At the ML-r2SCAN+rVV10 level, a-Ta0.88Nb0.09W0.03O2.515 (remark: a learned potential made the glass) shows a volumetric mass density of 7.09 g/cc.
According to ML-r2SCAN meta-GGA, Al23Cu61Fe6Ga10 metallic glass (remark: a learned potential made the glass) has a volumetric mass density of 7.12 g/cc.
According to ML-r2SCAN+rVV10, amorphous Ge60Sc11Se29 (remark: a learned potential made the glass) has a volumetric mass density of 4.82 g/cc.
At the ML-r2SCAN+rVV10 level, a-Ge4Sn24Te72 (remark: a learned potential made the glass) shows a volumetric mass density of 5.92 g/cc.
At the ML-r2SCAN+rVV10 level, amorphous Ti36Sb4Si7Te53 (remark: a learned potential made the glass) shows a volumetric mass density of 5.08 g/cc.
According to ML-r2SCAN meta-GGA, Cu13Hf22Zr65 metallic glass (remark: a learned potential made the glass) has a volumetric mass density of 8.28 g/cc.
According to ML-r2SCAN meta-GGA, Ba2Co89Zr9 metallic glass (remark: a learned potential made the glass) has a volumetric mass density of 8.40 g/cc.
At the ML-r2SCAN+rVV10 level, a-Si0.78Ba0.22O1.78 (remark: a learned potential made the glass) shows a volumetric mass density of 3.14 g/cc.
At the ML-r2SCAN+rVV10 level, a-As24Ge7Se69 (remark: a learned potential made the glass) shows a volumetric mass density of 4.31 g/cc.
According to ML-r2SCAN+rVV10, a-Ge11In19Si23Te47 (remark: a learned potential made the glass) has a volumetric mass density of 5.04 g/cc.
According to ML-r2SCAN meta-GGA, B13Co66Si10Ti11 metallic glass (remark: a learned potential made the glass) has a volumetric mass density of 7.52 g/cc.
According to ML-r2SCAN+rVV10, a-Ti0.45Zr0.41Hf0.14O2 (remark: a learned potential made the glass) has a volumetric mass density of 5.45 g/cc.